The numbers that follow are not calculations or measurements: all are machine-learned estimates of what the specified method would give. Some random noise has been added.

For the interfacial work of separation (both surfaces relaxed, impurity retained by the one that binds it more strongly) for Sr-ended orthorhombic perovskite-type SrSnO3(010) covered first with Ti at 12.3 atoms per nm² and then with Pd(001) (remark: not checked against measurements), the ML-estimated r2SCAN value is about 2.13 J/m2.
The ML-estimated r2SCAN prediction for the relaxed separation work of the Fe(110)/BaO-ended cubic perovskite-type BaTiO3(001) interface after the addition of B at 0.20 monolayer coverage (remark: not checked against measurements) is about 1.2 J/m2.
ML-estimated r2SCAN predicts the film-substrate work of separation (including relaxation, with the impurity remaining on the surface where it is more stable) for Ir(111) on spinel-type ZnAl2O4(001) with 9.2 atoms/nm² of N between them (remark: not checked against measurements) to be about 0.4 J/m2.
Evaluating the film-substrate work of separation (including relaxation, with the impurity remaining on the surface where it is more stable) for the In(101)/LiNbO3(11-20) (lithium niobate structure) boundary decorated with 11.6 B atoms per square nanometre (remark: this method failed a lab check: a work of adhesion's change between two substrates) with ML-estimated r2SCAN+rVV10 gives about 0.46 J/m2.
For the TiAl(101)/BeAl2O4(101) (olivine structure) interface with 10.6 atoms/nm² of C (remark: this method failed a lab check: a work of adhesion's change between two substrates), the relaxed work of separation (impurity left on the energetically preferred surface) at the ML-estimated r2SCAN+rVV10 level of theory is about 1.7 J/m2.
We report the ML-estimated r2SCAN+rVV10 relaxed separation energy per unit area for the W(110)/TaN(10-10) (tungsten carbide structure) junction incorporating O at a dose of 9.5e14 cm^-2 (remark: this method has passed no lab check, and failed one on pairs that react) as 0.4 J/m2.
